Machine-learning estimates, not calculations

## monoclinic ZrO2, diffusion of interstitial Si, +2 charge state
surrogate r2SCAN meta-GGA results
migration barrier: 2.64 eV

## bixbyite In2O3, diffusion of interstitial Ga, +3 charge state
ML-estimated r2SCAN meta-GGA results
migration barrier: 1.05 eV

## Al2O3 (space group C2/m), Re migration by the interstitial mechanism, θ-phase, charge +1
surrogate r2SCAN meta-GGA results
migration barrier: 1.19 eV

## bulk 2H-WS2, diffusion of interstitial Mo, +2 charge state
surrogate r2SCAN meta-GGA results
migration barrier: 1.22 eV

## 3C-SiC, N–vacancy pair moving on the Si sublattice, +1 charge state
ML-estimated HSE06 hybrid DFT results
migration barrier: 7.39 eV

## bcc Nb, diffusion of interstitial F
surrogate r2SCAN meta-GGA results
migration barrier: 0.8 eV

## β-Si3N4, diffusion of interstitial Fe, +3 charge state
ML-estimated HSE06 hybrid DFT results
migration barrier: 0.38 eV

## rhombohedral LiTaO3, diffusion of interstitial N, +1 charge state
estimated HSE06 hybrid DFT results
migration barrier: 1.45 eV